| formula | space group | theory | result |
|---|---|---|---|
| cubic SnCrTiB3O10 | #205 | ML-r2SCAN | hole mass 6.9 m0 |
| triclinic sodium lithium zinc oxide (NaLiZn3O4) | #2 | ML-r2SCAN | hole mass 2.63 m0 |
| monoclinic Si11H11O3F3 | #14 | ML-r2SCAN+rVV10 | hole mass 2.38 m0 |
| WO(MnO4) | C2/c | ML-r2SCAN+U | hole mass 2.00 m0 |
| monoclinic Mo3P4O16 | #14 | ML-r2SCAN+U | hole mass 11.3 m0 |
| tetragonal P2H17C18O2 | #96 | ML-r2SCAN+rVV10 | hole mass 11.6 m0 |
| triclinic WMo3Ca3SeO15 | #2 | ML-r2SCAN+U | hole mass 10.5 m0 |
| orthorhombic AlNa2GeO3P | #31 | an ML model of a calculation of effective masses (r2SCAN on HSE06's structure, without spin-orbit coupling) | avg. m_h* 1.66 m0 |
| CuAlGe2S6 | C2/c | ML-r2SCAN+rVV10 | hole mass 1.62 m0 |
| monoclinic V3Mg3SeF13 | #12 | ML-r2SCAN+U | hole mass 17.7 m0 |
| monoclinic potassium niobium selenide (K3Nb2Se11) | #15 | ML-r2SCAN+rVV10 | hole mass 5.7 m0 |
| monoclinic cesium cadmium hydride (Cs14Cd3H20) | #8 | ML-r2SCAN+rVV10 | hole mass 2.36 m0 |